ML estimates for materials that may not exist (not simulated directly):

[ML-r²SCAN+rVV10] arsenene monolayer on a Ca2N electrode: unrelaxed work of separation = 1.72 J/m²